Predictions of a model fitted to DFT for materials that may not exist

Q: What does ML-r2SCAN give for Zr–Nb–B metallic glass (55 at.% Zr, 37 at.% Nb and 8 at.% B) (remark: a learned potential made the glass; the modulus is about 15% above a fully relaxed glass's)?
A: The elastic modulus (E) is 78 GPa.

Task: estimate the ML-r²SCAN with hybrid band edges result for ZrxHf1−xO2 (x = 0.6) on GaP (remark: a learned potential made the glass; this method failed a lab check).
Answer: CBO (insulator minus the semiconductor) 1.13 eV

Task: estimate the ML-r²SCAN+rVV10 result for Va_As (q = 0) in NiSbAs2 (I-42d) (under arsenic-rich conditions).
Answer: E_form 0.99 eV

Q: What does ML-HSE06 give for C_As in Mg4ZrAs4 (P-1) (remark: further charges may be stable)?
A: The trap level Et − Ev (+/0) is 0.01 eV.

Q: What does ML-r²SCAN+rVV10 with HSE06 band edges give for a hexagonal NbAu2(10-10)/rhombohedral BiAlO3(11-20) Schottky contact (remark: this method failed a lab check)?
A: The Schottky barrier to the conduction band is 0.75 eV.

Q: What does an ML model of a dielectric-dependent hybrid with spin–orbit coupling give for the BaSnxTi1−xO3 (x = 0.25)/LaScO3 heterojunction, (001) orientation, at the in-plane lattice constant of CaZrO3 (remark: this method failed a lab check)?
A: The conduction band discontinuity ΔEc (positive if higher in the second layer) is 2.75 eV.

Q: What does ML-HSE06 give for ZrSbN3 (C2/c)?
A: The predicted VBM–CBM gap is 2.52 eV.

Task: estimate the ML-HSE06 with spin–orbit coupling result for the AlxGa1−xAs (x = 0.3125)/InxGa1−xP (x = 0.4375) heterojunction, (001) orientation, at the in-plane lattice constant of GaAs (remark: this method failed a lab check).
Answer: valence band discontinuity ΔEv (positive if higher in the first layer) 0.29 eV

Q: What does an ML model of a learned potential give for a-Sc0.6Si0.4Ox?
A: The volumetric mass density is 3.19 g cm⁻³.

Q: What does ML-r²SCAN and r²SCAN+rVV10 give for Hg3Te2Br2 (I2_13)?
A: The static dielectric constant ε0 is 19.2.

Q: What does ML-r2SCAN give for Nb3Sn deposited on Ge(111)?
A: The interfacial energy γ is 0.43 J m⁻².

Task: estimate the ML model of a dielectric-dependent hybrid with spin–orbit coupling result for the PbZrxSn1−xO3 (x = 0.75)/SrHfxTi1−xO3 (x = 0.75) heterojunction, (001) orientation, at the in-plane lattice constant of PrScO3 (remark: this method failed a lab check).
Answer: valence band discontinuity ΔEv (positive if higher in the first layer) 1.01 eV

Task: estimate the ML-r2SCAN result for Cu2Au5 (I4/mmm).
Answer: predicted VBM–CBM gap 0.00 eV

Task: estimate the ML-r²SCAN+U result for SrCrAsO6 (P-6m2) (300 K).
Answer: isotopically pure lattice thermal conductivity 6.5 W/(m K)

Task: estimate the ML-r²SCAN+U+rVV10 result for Y7BiI24 (P-1) (remark: without LO-TO splitting).
Answer: top zone-centre optical mode 190 cm-1

Task: estimate the ML-HSE06 with spin–orbit coupling result for Si0.84375Ge0.15625/Si0.21875Ge0.78125 on Si0.875Sn0.125(001) (remark: this method failed a lab check).
Answer: conduction band discontinuity ΔEc (positive if higher in the second layer) 0.53 eV